Learned estimates of DFT results for possibly hypothetical materials.

With ML-r²SCAN, we obtain for the neutral Nb vacancy in GeNb4Sb8 [I-4m2] (Nb-rich regime) a net magnetic moment change Δμ of 0.01 μ_B.
With ML-r²SCAN, we obtain for the neutral Si vacancy in Tb2Si2O7 [C2/m] (Si-rich regime) (remark: 4f moments left out) a net magnetic moment change Δμ of 0.02 μ_B.
Calculations on the neutral Sb vacancy in SbTeO4 [C2] (Sb-rich regime) with ML-r²SCAN yield a net magnetic moment change Δμ of 0.98 μ_B.
With ML-r²SCAN, we obtain for the neutral Ta vacancy in TaO3 [Cm] (Ta-rich regime) a net magnetic moment change Δμ of 1.09 μ_B.
With ML-r²SCAN, we obtain for a neutral Ga vacancy in YPt5Ga2 [I4/mmm] (Ga-rich) a net magnetic moment change Δμ of 0.00 μ_B.
Calculations on the neutral Ni vacancy in V2NiTi5 [I4/mmm] (Ni-rich regime) with ML-r²SCAN yield a net magnetic moment change Δμ of 0.04 μ_B.
With ML-r²SCAN, we obtain for a neutral Fe vacancy in Hf6GaFe4 [Cmcm] (Fe-rich) a net magnetic moment change Δμ of 0.36 μ_B.
With ML-r²SCAN, we obtain for the neutral Al vacancy in NbAlB [Cmcm] (Al-rich regime) a net magnetic moment change Δμ of -0.01 μ_B.
Calculations on the neutral O vacancy in CsBrO3 [R3m] (O-rich regime) with ML-r²SCAN yield a net magnetic moment change Δμ of 0.01 μ_B.
Calculations on the neutral Al vacancy in α-AlAsO4 (Al-rich regime) with ML-r²SCAN yield a net magnetic moment change Δμ of 1.15 μ_B.
With ML-r2SCAN+U, we obtain for a neutral Mn vacancy in Mn6O7F5 [Cm] (Mn-rich) a net magnetic moment change Δμ of 0.61 μ_B.
Calculations on the neutral Si vacancy in Li11Si5 [Pm-3m] (Si-rich regime) with ML-r²SCAN yield a net magnetic moment change Δμ of 0.00 μ_B.
Calculations on the neutral Sb vacancy in SrYFe6Sb5 [P21/m] (Sb-rich regime) with ML-r²SCAN yield a net magnetic moment change Δμ of 0.56 μ_B.
Calculations on the neutral O vacancy in SbTi8O7 [Cmmm] (O-rich regime) with ML-r²SCAN yield a net magnetic moment change Δμ of 0.01 μ_B.
Calculations on a neutral O vacancy in Sb3(O2)4 [R-3] (O-rich) with ML-r2SCAN+U yield a net magnetic moment change Δμ of -0.15 μ_B.
Calculations on a neutral Ta vacancy in Ta2Te [Pbcm] (Ta-rich) with ML-r²SCAN yield a net magnetic moment change Δμ of 0.00 μ_B.